Formula  Symmetry  System  Method  Energy of formation [eV]
ClLaPt  Cmcm, orthorhombic  neutral V_{Pt}, Pt-rich  ML-r2SCAN  1.46